Estimated by a model fitted to DFT

Formula, Functional, Remark, Work of separation W_sep [J m⁻²]
I4/mmm TaNi2(001) on Cmcm CaSO4(010), ML-r2SCAN+rVV10, this method failed a lab check: work of separation, 0.7
tetragonal Ta₂B(101)/SnSe(111) (Cmcm), ML-r2SCAN+rVV10, this method failed a lab check: work of separation, 2.9
tetragonal GeO₂(100)/cubic Tl₂PtCl₆(111), ML-r2SCAN+rVV10, -, 0.2
orthorhombic BaCO₃(001)/6H SiC(0001)B, ML-r2SCAN+rVV10, -, 1.5